Task: estimate the ML-r²SCAN shifted to the HSE06 gap result for RhSi₂S(VS₄)₃ (P321).
Answer: Abbe number 7.0